A fitted model's guesses for real and hypothetical materials:

Compound, Method, Remark, Schottky barrier Φ_n [eV]
Zr₂Ga–N-terminated diamond(111) interface, ML-r2SCAN with HSE06 band edges, this method failed a lab check, 1.83
Y₂C–Ge(100) interface, ML-r2SCAN with HSE06 band edges, this method failed a lab check, 0.24
ZrH–AlN(101̄0) interface, ML-r2SCAN with HSE06 band edges, this method failed a lab check, 2.34
Zr₂Pd–GaN(0001̄) interface, ML-r2SCAN with HSE06 band edges, this method failed a lab check, 0.42
FePt–O-terminated diamond(110) interface, ML-r2SCAN with HSE06 band edges, this method failed a lab check, 3.53
ZrNi₂Ga–AlGaN₂(101̄0) interface, ML-r2SCAN with HSE06 band edges, this method failed a lab check, 1.76
Mo₂B–Ge(110) interface, ML-r2SCAN with HSE06 band edges, this method failed a lab check, 0.49
YPt₃–Ge(111) interface, ML-r2SCAN with HSE06 band edges, this method failed a lab check, 0.66
Sm–GaN(101̄0) interface, ML-r2SCAN with HSE06 band edges, this method failed a lab check; 4f levels left out, 0.74
RhGa–Si(100) interface, ML-r2SCAN with HSE06 band edges, this method failed a lab check, 0.63
RhAs–GaSb(110) interface, ML-r2SCAN with HSE06 band edges, this method failed a lab check, 0.38
Dy–β-Ga₂O₃(100) interface, ML-r2SCAN with HSE06 band edges, this method failed a lab check; 4f levels left out, 0.06
Ir₂P–3C-SiC(100) interface, ML-r2SCAN with HSE06 band edges, this method failed a lab check, 0.56
VNi2Ga on InP(110), ML-r2SCAN with HSE06 band edges, this method failed a lab check, 0.20
LaRu₂–CdZnTe₂(001) interface, ML-r2SCAN with HSE06 band edges, this method failed a lab check, 0.11
Mo₃P–InAlAs₂(001) interface, ML-r2SCAN with HSE06 band edges, this method failed a lab check, 0.60